Properties predicted by machine learning for real and hypothetical materials

Formula	Method	Remark	Conduction offset (film less substrate) [eV]
cubic BAs(110)/zircon-type ZrSiO4(100) junction	ML-r²SCAN+rVV10 with HSE06 band edges	-	-0.24
cubic IrP3(100)/cubic KCl(100) junction	ML-r²SCAN+rVV10 with HSE06 band edges	-	-3.38
F-43m ZnTe(110) on F-43m ScPdSb(100), fit 3	ML-r²SCAN+rVV10 with HSE06 band edges	-	0.40
I4/mmm K2MgH4(001) on Fm-3m CaSe(100)	ML-r²SCAN+rVV10 with HSE06 band edges	-	0.83
L-Mg2NF(001)/tetragonal AgAlS2(101) junction	ML-r²SCAN+rVV10 with HSE06 band edges	-	0.44
P4/nmm ThOSe(001) on P63mc AlN(10-10)	ML-r²SCAN+rVV10 with HSE06 band edges	-	-3.77
tetragonal Ba4As2O(101)/orthorhombic BaTiO3(100) junction	ML-r²SCAN+rVV10 with HSE06 band edges	-	0.53
Fm-3m KBr(100) on P63mc PbI2(0001) [4H polytype]	ML-r²SCAN+rVV10 with HSE06 band edges	-	3.22
rock-salt MgO(100)/orthorhombic Ba2PdF6(111) junction, fit 2	ML-r²SCAN+rVV10 with HSE06 band edges	-	3.47
cubic AlAs(110)/trigonal SrMg2As2(0001) junction	ML-r²SCAN+rVV10 with HSE06 band edges	-	-0.05
orthorhombic GdAlO3(100)/orthorhombic MgSiN2(010) junction	ML-r²SCAN+rVV10 with HSE06 band edges	4f levels left out	-0.27
monoclinic LuTaO4(010)/trigonal SiO2(01-11) junction, fit 2	ML-r²SCAN+rVV10 with HSE06 band edges	-	-1.96
benitoite-type BaTiSi3O9(11-20)/rhombohedral Ba2BiSbO6(01-12) junction	ML-r²SCAN+rVV10 with HSE06 band edges	-	-0.58
Fd-3m C(110) on P4/ncc Sr3SiO5(110)	ML-r²SCAN+rVV10 with HSE06 band edges	-	-0.38
cubic ZnS(100)/rock-salt MgO(100) junction	ML-r²SCAN+rVV10 with HSE06 band edges	-	-2.04
rhombohedral BaSnF6(01-12)/cubic Dy2O3(110) junction	ML-r²SCAN+rVV10 with HSE06 band edges	4f levels left out	-1.54
trigonal SrZn2P2(0001)/rhombohedral Bi2Te2Se(0001) junction	ML-r²SCAN+rVV10 with HSE06 band edges	-	1.92
cubic PtP2(110)/TiO2(100) [P42/mnm] junction	ML-r²SCAN+rVV10 with HSE06 band edges	-	0.47
orthorhombic InGaN2(100) [wurtzite (11-20)]/cubic Xe(110) junction	ML-r²SCAN+rVV10 with HSE06 band edges	-	-2.74
P63mc AlN(11-20) on Aea2 Si2CN4(100)	ML-r²SCAN+rVV10 with HSE06 band edges	-	-0.27
tetragonal SnF4(001)/rhombohedral AlF3(01-12) junction	ML-r²SCAN+rVV10 with HSE06 band edges	-	-4.62
cubic SrO(100)/tetragonal Cu2S(101) junction	ML-r²SCAN+rVV10 with HSE06 band edges	-	2.23
orthorhombic AgCu2PS4(010)/tetragonal Cu2ZnGeSe4(001) junction	ML-r²SCAN+rVV10 with HSE06 band edges	-	0.74
orthorhombic SrGd2O4(001)/cubic InSb(110) junction	ML-r²SCAN+rVV10 with HSE06 band edges	4f levels left out	2.40
I4/mcm Ba3SiO5(001) on I-42d MgSiAs2(001)	ML-r²SCAN+rVV10 with HSE06 band edges	-	2.24
half-Heusler NbFeSb(110)/half-Heusler LiZnP(110) junction	ML-r²SCAN+rVV10 with HSE06 band edges	-	-0.22
ferroelectric orthorhombic HfO2(100)/cubic K2O(110) junction, fit 2	ML-r²SCAN+rVV10 with HSE06 band edges	-	1.04
cubic PrN(100)/rhombohedral Ga2O3(01-12) junction, fit 2	ML-r²SCAN+rVV10 with HSE06 band edges	4f levels left out	-1.48
rhombohedral Al2O3(01-12)/orthorhombic MgB7(001) junction	ML-r²SCAN+rVV10 with HSE06 band edges	-	2.45
brownmillerite-type Ca2Al2O5(110)/palmierite-type Ba3V2O8(0001) junction	ML-r²SCAN+rVV10 with HSE06 band edges	-	1.89
hexagonal BN(0001)/rhombohedral KLaTe2(0001) junction	ML-r²SCAN+rVV10 with HSE06 band edges	-	-0.64
rhombohedral MgAl2Se4(0001)/cubic SrZrO3(100) junction, fit 2	ML-r²SCAN+rVV10 with HSE06 band edges	-	-2.44